Estimated by a model fitted to DFT

At the ML-r²SCAN+rVV10 level, hexagonal YGa2 (11-20) on top of face-centered cubic Pt (111) shows a work of separation per unit area of 4.24 J/m^2.
At the ML-r²SCAN+rVV10 level, tetragonal CoPt (001) on top of rutile-type IrO2 (100) shows a work of separation per unit area of 3.5 J/m^2.
At the ML-r²SCAN+rVV10 level, tetragonal ZrH2 (112) on top of trigonal IrGe4 (10-11) shows a work of separation per unit area of 1.87 J/m^2.
According to ML-r²SCAN+rVV10, face-centered cubic Pt (110) on top of cubic SrHg (100) has a work of separation per unit area of 3.66 J/m^2.